* Ba4Ca3Ir2 (C2/m): ML-DFT (r2SCAN) C13 8 GPa
* PbHfSn2O7 (C2): ML-r²SCAN + SOC conduction-band spin-splitting constant α 0.2064 eV Å